Machine-learning estimates, not calculations

Within ML-r2SCAN+rVV10, a film of Ta(110) on LaGaO3(001) (remark: this method failed a lab check: work of separation) is found to have a work of interfacial separation of 3 J m⁻².
Within ML-r2SCAN+rVV10, a film of Ca(110) on SrPd2(111) is found to have a work of interfacial separation of 1.8 J m⁻².
Within ML-r2SCAN+rVV10, a film of NiSb(10-10) on Pt(100) is found to have a work of interfacial separation of 2.9 J m⁻².
a film of VN(100) on ThP(100) was studied in ML-r2SCAN+rVV10, where its work of interfacial separation equals 1.4 J m⁻².
Within ML-r2SCAN+rVV10, P63/mmc AuSn(10-10) on Fm-3m TiN(100) is found to have a work of interfacial separation of 0.9 J m⁻².
Within ML-r2SCAN+rVV10, a film of Sb2TeSe2(0001) on Ag2BaSnSe4(010) is found to have a work of interfacial separation of 0.2 J m⁻².
AgMg(110)/Ga2O3(0001) (corundum structure) was studied in ML-r2SCAN+rVV10 (remark: this method failed a lab check: a work of adhesion's change between two substrates), where its work of separation (WoS) equals 2.2 J m⁻².
Within ML-r2SCAN+rVV10, Cmcm ZrSi(010) on P63/mmc Er(10-10) is found to have a work of interfacial separation of 2.9 J m⁻².
Within ML-r2SCAN+rVV10, a film of BaAg2(011) on NaO(10-10) (remark: this method failed a lab check: work of separation) is found to have a work of interfacial separation of 1.2 J m⁻².
a film of YGe3(010) on YbPd(111) was studied in ML-r2SCAN+rVV10, where its work of interfacial separation equals 2.8 J m⁻².
a film of MoB2(01-12) on Pt6Si5(001) was studied in ML-r2SCAN+rVV10, where its work of interfacial separation equals 3.5 J m⁻².
a film of LaS(100) on Ca2Ge(100) was studied in ML-r2SCAN+rVV10 (remark: this method failed a lab check: work of separation), where its work of interfacial separation equals 0.9 J m⁻².
Within ML-r2SCAN+rVV10, Ibam Ti6Ge5(110) on I4/mmm Pa(101) is found to have a work of interfacial separation of 3.5 J m⁻².
Nb(110) on MgF2(100) (rutile structure) was studied in ML-r2SCAN+rVV10 (remark: this method failed a lab check: a work of adhesion's change between two substrates), where its work of separation (WoS) equals 0.6 J m⁻².
Within ML-r2SCAN+rVV10, Cr(110)/NbSi2(0001) (C40 structure) (remark: this method has passed no lab check, and failed one on pairs that react) is found to have a work of separation (WoS) of 4.4 J m⁻².
Within ML-r2SCAN+rVV10, a film of SrNbO3(101) on HoN(100) (remark: this method failed a lab check: work of separation) is found to have a work of interfacial separation of 2.9 J m⁻².
a film of Ag(111) on TiGe2(010) was studied in ML-r2SCAN+rVV10, where its work of interfacial separation equals 2 J m⁻².
Pnma Co2Si(101) on P-421c Pd4Se(110) was studied in ML-r2SCAN+rVV10, where its work of interfacial separation equals 3.8 J m⁻².
a film of Ag(110) on ilmenite-type CaSnO3(10-14) was studied in ML-r2SCAN+rVV10 (remark: this method failed a lab check: work of separation), where its work of interfacial separation equals 1 J m⁻².
Within ML-r2SCAN+rVV10, a film of TiSi2(111) (Fddd) on Cu(111) is found to have a work of interfacial separation of 2.6 J m⁻².
a film of ThP(100) on Ru(10-11) was studied in ML-r2SCAN+rVV10, where its work of interfacial separation equals 3.5 J m⁻².
a film of Fe4N(100) on LiAlSi(100) was studied in ML-r2SCAN+rVV10 (remark: this method failed a lab check: work of separation), where its work of interfacial separation equals 3.3 J m⁻².
a film of MgB2(10-10) on PtCoO2(01-12) was studied in ML-r2SCAN+rVV10, where its work of interfacial separation equals 3.2 J m⁻².
a film of Au(110) on Pd(110) was studied in ML-r2SCAN+rVV10, where its work of interfacial separation equals 3.1 J m⁻².